Machine-learning estimates, not calculations

Al2O3 (R-3c), migration of interstitial P, corundum, charge +1; surrogate r2SCAN; migration energy: 1.84 eV
3C-SiC, Zr atom at an interstitial site [+1]; estimated r2SCAN; kinetic barrier to long-range diffusion: 1.93 eV
ZrO2, Al interstitial, q = +3, monoclinic; estimated r2SCAN; hopping barrier for long-range diffusion: 2.25 eV
Y3Al5O12 (Ia-3d), N in interstitial configuration carrying total charge +1, garnet; ML-estimated r2SCAN; diffusion barrier: 1.64 eV
β-Ga2O3, Ga-site As with an adjacent Ga vacancy in the -1 charge state; ML-r2SCAN; kinetic barrier to long-range diffusion: 3.21 eV
LiTaO3 (R3c), vanadium migration by the interstitial mechanism, rhombohedral, charge +3; ML-estimated DFT-r2SCAN; migration barrier: 1.95 eV
zinc-blende CdTe, vacancy-mediated Se_Te (V_Te partner) with charge +2; surrogate r2SCAN; rate-limiting migration barrier: 1.21 eV
Si3N4, +1 state of the Sb interstitial, β-phase; surrogate HSE06; migration barrier: 0.09 eV
LaAlO3 (R-3c), Pt in interstitial configuration, q = 0, rhombohedral; ML-estimated r2SCAN; migration barrier: 1.4 eV
BN (F-43m), interstitial Br in the +1 charge state, zinc-blende; surrogate HSE06; energy barrier for diffusion (excluding formation): 2.55 eV
Sc2O3 (Ia-3), Br migration by the interstitial mechanism, bixbyite, charge +3; surrogate r2SCAN; diffusion barrier: 1.95 eV
HfSiO4 (I41/amd), Te_O-V_O pair in charge state 0, zircon-type; ML-HSE06; migration barrier: 4.55 eV
CaF2 (Fm-3m), vacancy-mediated Ge diffusion, fluorite-type, on Ca's site, paired with a vacancy of Ca, charge -2; estimated r2SCAN; migration barrier: 1.75 eV
GaSb (F-43m), interstitial titanium diffusion, zinc-blende, charge 0; ML-predicted HSE06; kinetic barrier to long-range diffusion: 1.14 eV
ZnSe (F-43m), Ag on interstitial sites in the +2 charge state, zinc-blende; ML-HSE06; migration barrier: 0.44 eV
Nb (Im-3m), S_Nb with a neighbouring V_Nb, bcc; ML-estimated r2SCAN; migration barrier: 1.12 eV